The following values are all machine-learning estimates of the named functional's results, rather than calculations or measurements. Some random noise has been added.

Evaluating the E$_{bind}$ (> 0 is attractive) for neutral defects for P on O's site next to interstitial Sc in β-Ga2O3 (C2/m) with estimated HSE gives 1.7 eV.
As for a Cd_Ga-Oᵢ pair in beta-gallium(III) oxide, the pair binding energy (neutral defects, positive means attraction) with estimated HSE comes out at 0.54 eV.
In the estimated HSE description of an Y_{Zn}-As_{Zn} pair in zinc-blende ZnS, the binding energy (positive if they attract) (between neutral defects) is 0.57 eV.
At the estimated HSE level, the association energy (energy released on pairing, with all species neutral) for 1L-MoTe2 in which a single Te vacancy has captured an extra Sc atom on the monolayer is about 2.37 eV.
Q: What is the estimated HSE binding energy (positive if they attract) (between neutral defects) for the Pd–H complex (Pd_i–H_O) in cuprite (cuprous oxide)? A: 1.87 eV.
The estimated HSE number for the binding energy (positive if they attract) (between neutral defects) of the B-Ru pair (B_i–Ru_Al) in zinc-blende AlAs (F-43m, #216) is 3.2 eV.
Checked the estimated HSE binding energy (positive if they attract) (between neutral defects) for the vacancy–Na complex (V_{La}–Naᵢ) in rhombohedral LaAlO₃ and got about 8.6 eV.
